# Surrogate-model predictions (not first-principles results)

formula	method	remark	electron barrier [eV]
monolayer GeSe on Au(100)	ML-r2SCAN+rVV10 with HSE06 band edges	this method failed a lab check	1.00
Mo (100) contact to single-layer MoSi2N4	ML-r2SCAN+rVV10 with HSE06 band edges	this method failed a lab check	-0.05
monolayer PtSe2 on RhTe2	ML-r2SCAN+rVV10 with HSE06 band edges	this method failed a lab check	0.83
Au (100) contact to single-layer antimonene	ML-r2SCAN+rVV10 with HSE06 band edges	this method failed a lab check	0.79